Estimated by a model fitted to DFT

crystal; symmetry; system; theory; remark; result
monoclinic ZrO2; P21/c; N on O's site next to W on Zr's site; ML-predicted hybrid DFT (HSE06); shallow levels aren't counted; transition level (4+/+) above Ev 1.24 eV
4H-carborundum; -; P–Ni defect pair (P_{C}–Ni_{i}); ML-predicted hybrid DFT (HSE06); shallow levels aren't counted; double donor level (2+/+) above Ev 0.53 eV
wurtzite GaN; P63mc; Mg on Ga's site next to a vacancy of Ga; surrogate hybrid DFT (HSE06); shallow levels aren't counted; double acceptor level (−/2−) above Ev 1.76 eV
sapphire (aluminium oxide); -; F–Fe defect pair (F_{O}–Fe_{Al}); ML-estimated hybrid DFT (HSE06); shallow levels aren't counted; donor level (+/0) above Ev 3.53 eV